Machine-learning estimates for real and hypothetical materials:

Calculations on melt-quenched amorphous Ga–In–Mg–O (32.3 at.% Ga, 6.5 at.% In, 1.6 at.% Mg and 59.7 at.% O) with ML-r2SCAN+rVV10 (remark: a learned potential made the glass) yield a mass per unit volume of 5.48 g cm⁻³. With ML-r2SCAN+rVV10 with HSE06 band edges, we obtain for F-43m ZnS(110) on Cmcm Sr3Sn2O7(100), fit 2 a valence band step from Sr3Sn2O7 to ZnS of 1.04 eV. Calculations on H7La7O45Se14Sr [Cmcm] with ML-r2SCAN+rVV10 yield an electron band mass of 5.7 m_e. With ML-r²SCAN, we obtain for N in the Rh matrix (T = 550 K) a grain boundary segregation free energy of -0.91 eV. Calculations on the junction between β-Al0.25In0.5Ga1.25O3 and β-AlGaO3 on β-Al0.5In0.5GaO3(001) with an ML model of a dielectric-dependent hybrid + spin-orbit coupling (remark: this method failed a lab check) yield a conduction band step from β-Al0.25In0.5Ga1.25O3 to β-AlGaO3 of 0.89 eV. Calculations on CaGeO16Pb14 [Pmmm] with ML-r2SCAN+U and HSE06 yield a total (electronic + ionic) dielectric constant of 20.7. With ML-r2SCAN with HSE06's shift, we obtain for melt-quenched amorphous Al–Ca–O (29.1 at.% Al, 13.7 at.% Ca and 57.3 at.% O) (remark: a learned potential made the glass; this method failed a lab check) a predicted Tauc band gap of 5.46 eV. With ML-HSE06 + spin-orbit coupling, we obtain for the junction between indium phosphide and MgS1−xTex (x = 0.5625) on CdSe(001) (remark: this method failed a lab check) a conduction band step from InP to MgS0.4375Te0.5625 of 1.16 eV. With ML-r2SCAN+rVV10, we obtain for C5H4CrMgO3S [P-1] a valence-band hole effective mass of 17.7 m_e. Calculations on Fm-3m Na2Se(110) on Fm-3m CaTe(100) with ML-r2SCAN+rVV10 with HSE06 band edges yield a valence band step from CaTe to Na2Se of -1.17 eV. Calculations on MgO21P6Ta2 [P21/c] with ML-r²SCAN yield a shear modulus μ of 39.1 GPa. With ML-r²SCAN, we obtain for HfNbNp2O6 [P4/mmm] a shear modulus μ of 89 GPa.